Estimated by a model fitted to DFT

According to estimated hybrid DFT (HSE06), the carbon–hafnium complex (Cᵢ–Hf(Ti)) in anatase (titanium dioxide) has a complex binding energy for Hf(Ti)× + Cᵢ• ⇌ (Hf(Ti)–Cᵢ)• (positive means attraction) of 0.06 eV.